Machine-learning estimates, not calculations

{"compound": "monoclinic HfO2", "space_group": "P21/c", "system": "Be_Hf-O_i complex", "method": "surrogate HSE06", "energy gain upon Be_Hf(0) + O_i(+1) → Be_Hf–O_i(+1) [eV]": 2.04}